formula & functional & interfacial energy [J m-2] \\
\hline
PdSn contact on c-BN (001) & ML-r2SCAN & 5.0 \\
Ir contact on GaSb (001) & ML-r2SCAN & 0.7 \\
VAu2 contact on GaAs (110) & ML-r2SCAN & 0.8 \\
TaV2 contact on AlAs (001) & ML-r2SCAN & 0.6 \\
Y2C contact on Ge (001) & ML-r2SCAN & -1.1 \\
Re on AlGaN2(0001) & ML-r2SCAN & 2.2 \\
TaAl3 on SiGe(110) & ML-r2SCAN & 1.2 \\
Mg2Y contact on β-Ga2O3 (001) & ML-r2SCAN & -5.2 \\